We take the ML-estimated bulk modulus K of Ta7Al to be 224 gigapascals. We take the ML-estimated bulk modulus K of Cl4O2Se6 to be 13.2 gigapascals. We take the ML-estimated bulk modulus K of Ti6PdSiC4 [P6_3/mmc] to be 166 gigapascals. We take the ML-estimated bulk modulus K of LaRu4Ge12 to be 132 gigapascals. We take the ML-estimated bulk modulus K of CdSc2Te4 to be 45.7 gigapascals. We take the ML-estimated bulk modulus K of Hf0.08Zr0.92 to be 92 gigapascals. We take the ML-estimated bulk modulus K of As0.06P0.94 to be 27.6 gigapascals. We take the ML-estimated bulk modulus K of Fe3.2GeIr0.1 to be 109 gigapascals.